{"formula": "Tl (0001) on an Y2SiO5 (−111) substrate", "xc": "ML-r²SCAN+rVV10", "remark": "this method failed a lab check", "work of separation [J m-2]": 0.58}
{"formula": "Sm2O2(SnN2)", "sg": "P-3m1", "case": "vacancy-mediated Sm self-diffusion, ion charge: 3, path: the easiest", "xc": "ML-r²SCAN on a learned potential's paths", "migration barrier [eV]": 2.77}
{"formula": "Y14Zr2InSn7Au16", "sg": "Pnma", "xc": "ML-r2SCAN", "plasma energy ħω_p [eV]": 1.95}
{"formula": "amorphous SiO2/HfO2 gate stack with 75% Sn–25% Zr oxide dipole layer", "xc": "ML-r2SCAN", "remark": "a learned potential made the glass; this method failed a lab check; the HfO2 is largely crystalline", "Vt shift [V]": -0.057}
{"formula": "LaTe (100) on CeO2 (110)", "xc": "ML-r²SCAN+rVV10 with HSE06 band edges", "remark": "this method failed a lab check", "n-type Schottky barrier height [eV]": 0.73}
{"formula": "Ga0.62Y0.38O1.5 glass", "xc": "an ML model of a learned potential", "dens. [g/cm³]": 4.63}
{"formula": "RhGa/Ga2AsP (110)", "xc": "ML-r2SCAN", "interface energy per unit area [J m-2]": 0.99}
{"formula": "Gd2IrTe", "sg": "P-31m", "case": "Te_i diffusion, path: the easiest", "xc": "ML-r²SCAN on a learned potential's paths", "migration barrier [eV]": 0.75}
{"formula": "ZrFeSi", "sg": "Pnma", "case": "(013) facet", "xc": "ML-r2SCAN", "WF [eV]": 4.00}
{"formula": "Cs3TcH8", "sg": "I-42m", "xc": "ML-r2SCAN", "me* [mₑ]": 1.37}
{"formula": "AgAl2", "sg": "I4/mmm", "case": "(001) facet", "xc": "ML-r²SCAN+rVV10", "WF [eV]": 4.29}
{"formula": "W", "sg": "Im-3m", "case": "Al as a dilute alloying solute", "xc": "ML-r2SCAN", "enthalpy of solution from the pure element [eV]": 0.02}
{"formula": "YSiTe3", "sg": "R-3", "case": "(11-20) facet", "xc": "ML-r²SCAN+D4", "surface energy σ [J m-2]": 0.57}
{"formula": "ordered K0.5Rb0.5NiF3", "sg": "P-62m", "xc": "ML-r²SCAN+rVV10", "predicted energy gap [eV]": 3.35}
{"formula": "Y2SiN4", "sg": "Pnna", "case": "(101) facet, from the bulk band edges", "xc": "ML-HSE06", "ionization energy [eV]": 4.31}
{"formula": "SrWO4 (001) with a 4H SiC (11-20) overlayer", "xc": "ML-r²SCAN+rVV10", "remark": "this method failed a lab check", "work of separation [J m-2]": 2.17}
{"formula": "In0.375Al0.4375Ga0.1875As0.5625Sb0.4375/Hg0.375Mg0.625Se0.8125Te0.1875 on GaAs0.625Sb0.375(001)", "xc": "ML-HSE06 + spin-orbit coupling", "remark": "this method failed a lab check", "valence band offset ΔEv (positive if lower in Hg0.375Mg0.625Se0.8125Te0.1875) [eV]": 0.95}
{"formula": "Ir", "sg": "Fm-3m", "case": "dilute Cu solute", "xc": "ML-r2SCAN", "enthalpy of solution from the pure element [eV]": 0.48}
{"formula": "Mg2Zr3Sc6ZnC3", "sg": "Cmmm", "xc": "ML-r²SCAN, quasi-harmonic to first order", "mean linear thermal expansion coefficient at room temperature from r2SCAN [ppm/K]": 8.6}
{"formula": "Ge/Ga0.875Al0.125As, (001) orientation, at the in-plane lattice constant of Si0.5Ge0.5", "xc": "ML-HSE06 + spin-orbit coupling", "remark": "this method failed a lab check", "valence band offset ΔEv (positive if lower in Al0.125Ga0.875As) [eV]": 0.66}
{"formula": "Sr5Ag2Zn", "sg": "I4/mcm", "xc": "ML-r2SCAN", "αV/3 at room temperature [ppm/K]": 20.0}
{"formula": "ordered Rb0.5K0.5Ag", "sg": "Cmcm", "xc": "ML-r²SCAN+rVV10", "G-modulus [GPa]": 7.0}
{"formula": "TlIrIO6", "sg": "P312", "xc": "ML-r²SCAN+rVV10", "heat of formation [eV/atom]": -0.62}
{"formula": "Ga34Ge34S32 glass", "xc": "ML-r²SCAN+rVV10", "remark": "a learned potential made the glass", "dens. [g/cm³]": 4.37}
{"formula": "BSiO3", "sg": "P-31m", "xc": "ML-r²SCAN+rVV10", "me* [mₑ]": 1.25}
{"formula": "LiAl7O2N6", "sg": "P2/m", "case": "(151) facet", "xc": "an ML model of the study of adsorption in HSE06 (starting from r²SCAN's structures)", "energy of adsorption of NH3 from the Heyd–Scuseria–Ernzerhof (HSE06) functional [eV]": -1.43}
{"formula": "WN/c-BN (110)", "xc": "ML-r2SCAN", "interface energy per unit area [J m-2]": 1.77}
{"formula": "Rb2CdV2O7", "sg": "P21/c", "xc": "ML-r2SCAN", "me* [mₑ]": 14.1}
{"formula": "Pt2OsSb", "sg": "R-3m", "xc": "ML-r2SCAN", "plasma energy ħω_p [eV]": 5.36}
{"formula": "I dissolved in Co (hcp) at 750 K", "xc": "ML-r2SCAN", "ΔG_seg (bulk → GB) [eV]": -1.14}
{"formula": "ScPoPaO6", "sg": "Pbcn", "xc": "ML-HSE06", "ε_inf": 5.03}
{"formula": "SiC", "sg": "P63mc", "case": "Al_Si", "xc": "ML-r²SCAN with HSE06 band edges", "remark": "further charges may be stable", "(−1/0) CTL above the VBM [eV]": 0.34}